{"formula": "Sr3Y2Ge3O12", "sg": "Ia-3d", "xc": "ML-HSE06 hybrid DFT", "predicted bandgap energy [eV]": 5.01}